Estimates, from a fitted model

# ML-estimated bulk modulus [gigapascals]; ML-estimated Young's modulus E [GPa]; ML-estimated Debye θ [K]; ML-estimated heat conductivity [W/(m K)]; ML-estimated volume per atom [Å³]
OGe 40, 74, 380, 6.4, 15.0
SrKAsO4 57, 76, 360, 2.12, 15.4
Co2NiSr2Se2O2 68, 92, 240, 2.49, 16.7
Cr0.1La4.9Ti5O17.05 150, 195, 470, 1.64, 12.4
Os4YAs12 150, 196, 360, 3.55, 18.0
TiGeO4 220, 262, 680, 4.97, 10.1
CeSc3Si 60, 87, 300, 2.22, 25
HgS0.75Se0.25 57, 41.4, 160, 0.80, 26